Estimated by a model fitted to DFT

Compound & Method & Remark & Work of separation [J/m²] \\
\hline
I4/mmm TiAl3(112) on Pm-3m BaZrO3(100) & estimated r2SCAN+rVV10 & this method failed a lab check: work of separation & 1.15 \\
CuSbS2(001) (Pnma) covered by SiSe2(110) (Ibam) & estimated r2SCAN+rVV10 & - & 0.22 \\
GaSe(0001) (P63/mmc) covered by TaSi2(10-10) (P6422) & estimated r2SCAN+rVV10 & this method failed a lab check: work of separation & 0.79 \\
MgNb2O6(110) (Pbcn) covered by MoP2(010) (Cmc21) & estimated r2SCAN+rVV10 & this method failed a lab check: work of separation & 0.45 \\
BAs(110) (F-43m) covered by RuB2(001) (Pmmn) & estimated r2SCAN+rVV10 & this method failed a lab check: work of separation & 2.49 \\
Nb4N5(100) (I4/m) covered by Cu3Al(100) (Pmmn) & estimated r2SCAN+rVV10 & - & 2.07 \\
Bi(0001)/Li2CO3(001) & estimated r2SCAN+rVV10 & this method failed a lab check: a work of adhesion's change between two substrates & 0.25 \\
GdTaO4(001) (P2/c) covered by MgCN2(01-12) (R-3m) & estimated r2SCAN+rVV10 & - & 1.02 \\
InBi(001) (P4/nmm) covered by PdGe(111) (Pnma) & estimated r2SCAN+rVV10 & - & 1.19 \\
CaCl2(110) (Pnnm) covered by CuAl2(211) (I4/mcm) & estimated r2SCAN+rVV10 & this method failed a lab check: work of separation & 0.38 \\
HfO2(101) (P42/nmc) covered by SrZn2As2(0001) (P-3m1) & estimated r2SCAN+rVV10 & - & 0.79 \\
Th(100) (Fm-3m) covered by MnIr(101) (P4/mmm) & estimated r2SCAN+rVV10 & - & 3.29 \\
Im-3m Li(110) on I41/a CaMoO4(112) & estimated r2SCAN+rVV10 & this method failed a lab check: work of separation & 1.52 \\
Fm-3m Ag(111) on Pm-3m LuPd(111) & estimated r2SCAN+rVV10 & - & 2.3 \\
Ni(001) on Ta-ended Ta2N(10−11) (ε-Fe2N structure) & estimated r2SCAN+rVV10 & this method has passed no lab check, and failed one on pairs that react & 5.17 \\
P4/mmm TiAl(101) on Pm-3m Ni3Si(100) & estimated r2SCAN+rVV10 & - & 5.22 \\
La(001)/Sc2Si2O7(110) & estimated r2SCAN+rVV10 & this method failed a lab check: a work of adhesion's change between two substrates & 1 \\
Pmmn RuB2(100) on P-3m1 TiTe2(0001) & estimated r2SCAN+rVV10 & - & 1.01 \\
P63/mmc Dy(10-10) on Pnma IrGe(101) & estimated r2SCAN+rVV10 & - & 3.64 \\
Ga2Te5(121) (I4/m) covered by Hf3AlN(001) (Cmcm) & estimated r2SCAN+rVV10 & this method failed a lab check: work of separation & 2.51 \\
P42/mnm SnO2(110) on Pnnm RuSb2(101) & estimated r2SCAN+rVV10 & - & 1.64 \\
TaIr3(100) (Pm-3m) covered by MnAs(10-10) (P63/mmc) & estimated r2SCAN+rVV10 & - & 3.38 \\
CaZnF4(001) (I41/a) covered by ScGe(111) (Cmcm) & estimated r2SCAN+rVV10 & this method failed a lab check: work of separation & 1.16 \\
PtCoO2(0001) (R-3m) covered by V2C(010) (Pbcn) & estimated r2SCAN+rVV10 & - & 6.34 \\